Machine-learning estimates, not calculations

{"formula": "TbN(100) grown on LaOF(100)", "xc": "ML-predicted r2SCAN+rVV10", "work of separation W_sep [J m-2]": 0.98}
{"formula": "AlB2-type YSi2(10-11) grown on trigonal Si3N4(10-10)", "xc": "ML-predicted r2SCAN+rVV10", "remark": "this method failed a lab check: work of separation", "work of separation W_sep [J m-2]": 1.86}